Estimates for ideal, clean interfaces

According to ML-predicted r2SCAN+rVV10, P4/mmm FePt(100) on Pnnm CaCl2(100) (remark: this method failed a lab check: work of separation) has an ideal work of separation of 0.71 J/m2.

According to ML-predicted r2SCAN+rVV10, orthorhombic PtGeSe(010)/cubic ScNiSb(100) has an ideal work of separation of 1.91 J/m2.

At the ML-predicted r2SCAN+rVV10 level, W(110) [Im-3m]/trigonal SrMg2As2(10-11) (remark: this method failed a lab check: work of separation) shows an ideal work of separation of 1.49 J/m2.

According to ML-predicted r2SCAN+rVV10, tetragonal AlInP2(112) [zincblende (110)]/monoclinic Ga2Se3(010) has an ideal work of separation of 1.42 J/m2.